Machine-learning estimates, not calculations

estimated HSE run on monoclinic ZrO2, pair made of Mg on the Zr site and Y on the Zr site finished: binding energy of the complex for Mg_Zr′′ + Y_Zr′ → (Mg_Zr–Y_Zr)′′′ (positive if bound) = -0.25 eV
ML-HSE run on monoclinic Ga2O3, pair made of Be on the Ga site and a Cr interstitial defect finished: binding energy of the complex for Be_Ga′ + Cr_i^•• → (Be_Ga–Cr_i)^• (positive if bound) = 1.69 eV
ML-HSE run on C [Fd-3m], Br migration by the interstitial mechanism, diamond-cubic, charge +3 finished: migration barrier = 5.17 eV
surrogate HSE run on ordered Hf0.5Zr0.5O2 [Pc], pair made of Ge on the Zr site and La on the Hf site, atomically ordered alloy finished: binding energy of the complex for Fermi level at the conduction band minimum (positive if bound) = -0.02 eV